Machine-learning estimates, not calculations

We ran ML-predicted r²SCAN+rVV10 on CuAu(101)/shcherbinaite-type V2O5(001) (remark: this method failed a lab check: a work of adhesion's change between two substrates) and found that its work of separation is 0.67 J/m².
We ran ML-predicted r²SCAN+rVV10 on Ta2Ni(101) [I4/mcm]/Cu(100) [Fm-3m] and found that its work of separation is 4.2 J/m².
When Pt3Si(10-1) [C2/m]/Pt(110) [Fm-3m] is calculated with ML-predicted r²SCAN+rVV10, the work of separation is 3.81 J/m².
We ran ML-predicted r²SCAN+rVV10 on Pbcn W2C(010) on Pm-3m YPd3(111) and found that its work of separation is 3.89 J/m².
When P63/mmc Hf(0001) on Pm-3m Ti3AlN(111) is calculated with ML-predicted r²SCAN+rVV10, the work of separation is 4.19 J/m².
We ran ML-predicted r²SCAN+rVV10 on CuAu(101)/HfO2(001) (tetragonal zirconia type) (remark: this method failed a lab check: a work of adhesion's change between two substrates) and found that its work of separation is 0.85 J/m².
We ran ML-predicted r²SCAN+rVV10 on Pb(100) [Fm-3m]/Pd16S7(110) [I-43m] and found that its work of separation is 2.09 J/m².
When I4/mcm Ta5Si3(211) on I4/mmm La2BiO2(101) is calculated with ML-predicted r²SCAN+rVV10, the work of separation is 2.04 J/m².
When ThSe(100) [Fm-3m]/CaO(100) [Fm-3m] is calculated with ML-predicted r²SCAN+rVV10 (remark: this method failed a lab check: work of separation), the work of separation is 0.54 J/m².
When NbTe2(20-1) [C2/m]/Al2TiO5(010) [Cmcm] is calculated with ML-predicted r²SCAN+rVV10 (remark: this method failed a lab check: work of separation), the work of separation is 0.37 J/m².
When Dy(10-10) [P63/mmc]/V(100) [Im-3m] is calculated with ML-predicted r²SCAN+rVV10, the work of separation is 2.94 J/m².
When LaPb3(111) [Pm-3m]/GeTe(111) [Fm-3m] is calculated with ML-predicted r²SCAN+rVV10 (remark: this method failed a lab check: work of separation), the work of separation is 0.86 J/m².
We ran ML-predicted r²SCAN+rVV10 on Cmmm Nb5B6(010) on P6/mmm TiB2(10-11) and found that its work of separation is 4.25 J/m².
When R-3m B13C2(0001) on P42/mnm TaO2(101) is calculated with ML-predicted r²SCAN+rVV10, the work of separation is 3.63 J/m².
When Li(111) [Im-3m]/YZn(111) [Pm-3m] is calculated with ML-predicted r²SCAN+rVV10, the work of separation is 1.81 J/m².
We ran ML-predicted r²SCAN+rVV10 on ScGe(010) [Cmcm]/Pt3Ge(101) [I4/mcm] and found that its work of separation is 3 J/m².
We ran ML-predicted r²SCAN+rVV10 on Pnma PdSi(101) on Fm-3m Al(111) and found that its work of separation is 2.21 J/m².
We ran ML-predicted r²SCAN+rVV10 on I-42d CuAlTe2(110) on Cmcm NaAlF4(010) and found that its work of separation is 0.16 J/m².
We ran ML-predicted r²SCAN+rVV10 on NiAl(111) [Pm-3m]/K2PdCl4(100) [P4/mmm] (remark: this method failed a lab check: work of separation) and found that its work of separation is 0.85 J/m².
We ran ML-predicted r²SCAN+rVV10 on NaInSe2(10-14) [R-3m]/LaInO3(100) [Pnma] and found that its work of separation is 0.85 J/m².
When Ce(111)/FeB-type ZrSi(111) is calculated with ML-predicted r²SCAN+rVV10 (remark: this method has passed no lab check, and failed one on pairs that react), the work of separation is 2.61 J/m².
When YbHg(110) [Pm-3m]/Sr2GeSe4(010) [Ama2] is calculated with ML-predicted r²SCAN+rVV10 (remark: this method failed a lab check: work of separation), the work of separation is 1.38 J/m².
When LuRh2(100) [Fd-3m]/HfSi(210) [Pnma] is calculated with ML-predicted r²SCAN+rVV10, the work of separation is 3.51 J/m².
When F-43m NiMnSb(100) on I4/mmm NbGa3(001) is calculated with ML-predicted r²SCAN+rVV10, the work of separation is 2.9 J/m².